Output of a DFT surrogate for known or invented materials.

Ti₂InN(0001) deposited on MgAg(100) / ML-r²SCAN+rVV10 (remark: this method failed a lab check) / interfacial work of separation 3.2 J/m2
CuBr(110) deposited on PbZrO₃(011) / ML-r²SCAN+rVV10 (remark: this method failed a lab check) / interfacial work of separation 0.6 J/m2
Pt₂Te₃(0001) deposited on Tc(0001) / ML-r²SCAN+rVV10 (remark: this method failed a lab check) / interfacial work of separation 1.9 J/m2
ZnSb(100) deposited on ScAlN₂(110) [wurtzite (10-10)] / ML-r²SCAN+rVV10 (remark: this method failed a lab check) / interfacial work of separation 1.1 J/m2
Bi(0001) deposited on Cu₂ZnGeSe₄(001) / ML-r²SCAN+rVV10 (remark: this method failed a lab check) / interfacial work of separation 0.5 J/m2
GaSb(110) deposited on RuAs₂(010) / ML-r²SCAN+rVV10 (remark: this method failed a lab check) / interfacial work of separation 1.2 J/m2
La₂O₂Se(0001) deposited on NaBiO₃(0001) / ML-r²SCAN+rVV10 (remark: this method failed a lab check) / interfacial work of separation 0.5 J/m2
Rb₂PbCl₆(110) deposited on cubic TaN(100) / ML-r²SCAN+rVV10 (remark: this method failed a lab check) / interfacial work of separation 2.0 J/m2